Predictions of a model fitted to DFT for possibly hypothetical materials (not calculations):

With ML-r²SCAN+U, we obtain for K9Rb6Fe2Co3F30 [P2/m] a predicted bandgap of 2.35 eV. Calculations on CaLaAu4 [Imm2] with ML-r2SCAN yield a predicted bandgap of 0.00 eV.